Surrogate-model predictions for real and hypothetical materials (not simulated directly).

SiSb8Se13 [Pmmm] | ML-r2SCAN+rVV10 | average sound velocity 1.69 km s⁻¹
double perovskite Sr2YNbO6, calculated at 300 K | ML-r2SCAN | phonon thermal conductivity (κph) 2.86 W/mK